Estimates for ideal, clean interfaces

{"formula": "film of CuZn(110) on orthorhombic perovskite-type SrHfO3(001)", "xc": "ML-predicted r2SCAN+rVV10", "remark": "this method failed a lab check: a work of adhesion's change between two substrates", "W_sep [J m⁻²]": 1.1}
{"formula": "P4/mmm TiAl(001) on Fm-3m CeO2(111)", "xc": "ML-predicted r2SCAN+rVV10", "remark": "this method failed a lab check: work of separation", "W_sep [J m⁻²]": 3.2}
{"formula": "film of Ce(111) on pseudobrookite-type Ta3N5(110)", "xc": "ML-predicted r2SCAN+rVV10", "remark": "this method failed its lab check", "W_sep [J m⁻²]": 2.9}
{"formula": "rosiaite-type PbSb2O6(10-11) on top of monoclinic InTaO4(010)", "xc": "ML-predicted r2SCAN+rVV10", "W_sep [J m⁻²]": 1.4}
{"formula": "film of Pb(111) on orthorhombic perovskite-type SrSnO3(001)", "xc": "ML-predicted r2SCAN+rVV10", "remark": "this method failed a lab check: a work of adhesion's change between two substrates", "W_sep [J m⁻²]": 0.9}
{"formula": "P-Ti3AlC(110) on top of B2 NdZn(110)", "xc": "ML-predicted r2SCAN+rVV10", "W_sep [J m⁻²]": 3}
{"formula": "cubic LaCd(100) on top of B2 PrHg(111)", "xc": "ML-predicted r2SCAN+rVV10", "W_sep [J m⁻²]": 1.9}
{"formula": "hexagonal Zn(0001) on top of D8m W5Si3(110)", "xc": "ML-predicted r2SCAN+rVV10", "W_sep [J m⁻²]": 2.9}
{"formula": "film of Na(110) on zabuyelite-type Li2CO3(001)", "xc": "ML-predicted r2SCAN+rVV10", "remark": "this method failed a lab check: a work of adhesion's change between two substrates", "W_sep [J m⁻²]": 0.4}
{"formula": "film of RuAl(110) on rutile-type SnO2(110)", "xc": "ML-predicted r2SCAN+rVV10", "remark": "this method failed a lab check: a work of adhesion's change between two substrates", "W_sep [J m⁻²]": 2.3}
{"formula": "MAX-phase V2GaC(0001) on top of cubic InP(111)B", "xc": "ML-predicted r2SCAN+rVV10", "remark": "this method failed a lab check: work of separation", "W_sep [J m⁻²]": 3.8}
{"formula": "face-centered cubic Al(100) on top of Co2Si-type Ni2Ge(001)", "xc": "ML-predicted r2SCAN+rVV10", "W_sep [J m⁻²]": 3.7}